At the ML-DFT-r2SCAN level, Sb$_{3}$Ta on top of Al$_{2}$O$_{3}$, with 2 O/nm² at the interface (remark: a learned potential made the glass; this method failed a lab check) shows a gate electrode EWF of 4.84 eV.